# Learned estimates of DFT results (not first-principles results)

With ML-r²SCAN, we obtain for paired Ca-on-Ti and Ti-on-Ca antisites in Ca2 O4 Ti1 in Pnma (charge: 0) a formation energy of a close antisite pair of 3.02 eV.